Estimates, from a fitted model

For each compound: ML-estimated formation enthalpy [eV/atom]; ML-estimated hardness [GPa]; ML-estimated temperature of fusion [K]; ML-estimated modulus of compression [GPa]
Br3N = 0.20, 0.56, 250, 8.0
Ba5CrO8 = -2.8, 4.4, 1700, 68
BiS0.52Se0.48I = -0.38, 0.76, 800, 23
BeBiOSb = -0.9, 3.1, 1000, 60
PtSe = -0.32, 2.6, 1500, 100
WO4 = -1.6, 3.8, 670, 30
CaMoSe4 = -0.9, 1.6, 1200, 38
CsAuCl4 = -1.1, 0.65, 560, 12